Neural-network predictions for possibly hypothetical materials.

formula & space group & case & theory & remark & result \\
\hline
Mg₃Nb₆O₁₁ (01-12) (P-3m1) grown on Cu (111) (Fm-3m), fit 4 & - & - & ML-r2SCAN+rVV10 & this method failed a lab check & ideal work of separation 1.9 J m⁻² \\
KAtO₃ & R3m & - & ML-r2SCAN & - & high-frequency dielectric constant ε∞ 5.0 \\
Li₁₇N₆H(10-10) slab & P31m & - & ML-r2SCAN & - & ionization potential (IP) 2.6 eV \\
RaEuO₃ & R3 & - & ML-r2SCAN & - & E_form -2.7 eV per atom \\
Y₆RhTe₂ & P-62m & Rh–Y antisite pair, charge: 0 & ML-r2SCAN & - & ΔE for site exchange of a nearby atom pair 3.3 eV \\
amorphous Mg36Se64 & - & - & ML-r2SCAN with HSE06's shift & a learned potential made the glass; this method failed a lab check & predicted Tauc gap 2.4 eV \\
monolayer Sb2Te3 on ZrN(100) & - & - & ML-r2SCAN+rVV10 with HSE06 band edges & this method failed a lab check & Schottky barrier to the conduction band -0.4 eV \\
In0.9375Ga0.0625As/GaAs on GaAs(110) & - & - & ML-HSE06 + SOC & this method failed a lab check & Ec(GaAs) - Ec(In₀.₉₃₇₅Ga₀.₀₆₂₅As) 0.5 eV \\